A fitted model's guesses

Calculations on Cl on O's site in Ag6Mo10O33 (space group P-1) with ML-HSE06 (remark: further charges may be stable) yield a transition level ε(+/0) measured from the VBM of 1.77 eV.

Calculations on N on O's site in SbAsO3 (space group P21/c) with ML-r2SCAN+rVV10 with HSE06 band edges (remark: further charges may be stable) yield a transition level ε(+/0) measured from the VBM of 0.58 eV.

Calculations on a fluorine atom occupying a sulfur lattice site (FS) in Li₃BS₃ (lithium orthothioborate) (space group Pnma) with ML-r2SCAN with HSE06 band edges (remark: further charges may be stable) yield a transition level ε(+/0) measured from the VBM of 2.81 eV.

Calculations on a phosphorus atom occupying a silicon lattice site (PSi) in Ga₄SiO₈ (space group C2/m) with ML-DD-RSH-CAM (remark: further charges may be stable) yield a transition level ε(+/0) measured from the VBM of 5.45 eV.

Calculations on an yttrium atom occupying a mercury lattice site (YHg) in MgHg₃Te₄ (magnesium mercury telluride) (space group P4̄3m) with ML-HSE06 (remark: further charges may be stable) yield a transition level ε(+/0) measured from the VBM of 0.77 eV.

Calculations on a silicon vacancy (VSi) in MgNiSi₂O₆ (space group C2/c) with ML-r2SCAN with HSE06 band edges (remark: further charges may be stable) yield a transition level ε(+/0) measured from the VBM of 1.24 eV.

With ML-DD-RSH-CAM, we obtain for interstitial H in Rb2TiO3 (space group Cmcm) (remark: further charges may be stable) a transition level ε(+/0) measured from the VBM of 4.97 eV.

With ML-HSE06, we obtain for a silicon atom occupying an aluminum lattice site (SiAl) in La₄Al₂O₉ (lanthanum aluminum oxide) (space group P2₁/c) (remark: further charges may be stable) a transition level ε(+/0) measured from the VBM of 5.26 eV.

With ML-DD-RSH-CAM, we obtain for a bromine atom occupying a selenium lattice site (BrSe) in SiSe₂ (silicon(IV) selenide) (space group P2₁/c) (remark: further charges may be stable) a transition level ε(+/0) measured from the VBM of 2.40 eV.

Calculations on a niobium atom occupying a gallium lattice site (NbGa) in InGaSb₂ (indium gallium antimonide) (space group P4̄m2) with ML-DD-RSH-CAM (remark: further charges may be stable) yield a transition level ε(+/0) measured from the VBM of 0.01 eV.

Calculations on niobium on the strontium site (NbSr) in NbAlSrBaO₆ (space group F4̄3m) with ML-HSE06 (remark: further charges may be stable) yield a transition level ε(+/0) measured from the VBM of 3.77 eV.

Calculations on sulfur on the zinc site (SZn) in Hg₂Zn₃S₅ (mercury zinc sulfide) (space group Imm2) with ML-r2SCAN+rVV10 with HSE06 band edges (remark: further charges may be stable) yield a transition level ε(+/0) measured from the VBM of 0.62 eV.